a-SiO2 with a largely disordered IrSc metal gate
functional: ML-DFT (r2SCAN)
remark: a learned potential made the glass
unrelaxed work of separation: 3.4 J/m²

crystalline NbTa on amorphous HfSiO4
functional: ML-DFT (r2SCAN)
remark: a learned potential made the glass
unrelaxed work of separation: 2.4 J/m²

a-Al2O3 with a crystalline W3V metal gate
functional: ML-DFT (r2SCAN)
remark: a learned potential made the glass
unrelaxed work of separation: 2.6 J/m²

a-Al2O3 with a Ca3Ir metal gate, interfacial oxygen 2 nm⁻²
functional: ML-DFT (r2SCAN)
remark: a learned potential made the glass
unrelaxed work of separation: 2.6 J/m²

a-HfO2 with a crystalline Ta3TiN4 metal gate, interfacial oxygen 2 nm⁻²
functional: ML-DFT (r2SCAN)
remark: a learned potential made the glass
unrelaxed work of separation: 3.7 J/m²

a-SiO2 with a HfRu metal gate
functional: ML-DFT (r2SCAN)
remark: a learned potential made the glass
unrelaxed work of separation: 2.3 J/m²

NiOs on amorphous HfSiO4
functional: ML-DFT (r2SCAN)
remark: a learned potential made the glass
unrelaxed work of separation: 1.1 J/m²

a-ZrO2 with a HfOs metal gate
functional: ML-DFT (r2SCAN)
remark: a learned potential made the glass
unrelaxed work of separation: 4.1 J/m²

Pd3La on amorphous HfSiO4
functional: ML-DFT (r2SCAN)
remark: a learned potential made the glass
unrelaxed work of separation: 1.6 J/m²

a-Al2O3 with a Sb3Be metal gate
functional: ML-DFT (r2SCAN)
remark: a learned potential made the glass
unrelaxed work of separation: 1.0 J/m²

a-ZrO2 with an AlCa metal gate
functional: ML-DFT (r2SCAN)
remark: a learned potential made the glass
unrelaxed work of separation: 2.7 J/m²

a-SiO2 with an InZr metal gate
functional: ML-DFT (r2SCAN)
remark: a learned potential made the glass
unrelaxed work of separation: 0.5 J/m²